Estimates, from a fitted model

For each compound: ML-estimated longitudinal acoustic velocity [km/s]; ML-estimated Debye temperature [K]; ML-estimated polycrystalline bulk modulus [GPa]; ML-estimated volume per atom [Å³]; ML-estimated thermal conductivity [W/m·K]
KAl = 3.96, 220, 17.0, 36.6, 6.9
EuS4W = 3.33, 200, 35.8, 24.1, 2.0
Sr3Pr6Ga6TeO23 = 5.6, 410, 129, 14.05, 1.6
LiPS2 = 4.54, 300, 24.8, 18.93, 2.9
Cr2S0.6O2.4 = 7.6, 590, 178, 10.83, 6.6
K2.9Ag0.1SbSe4 = 2.57, 150, 15.2, 32.2, 0.62
TbZnGe = 4.59, 320, 80, 20.4, 12
Pr0.85Ce0.15 = 2.64, 140, 27.8, 34.5, 8
NdSbPd (#216) = 4.08, 250, 88, 24.0, 1.8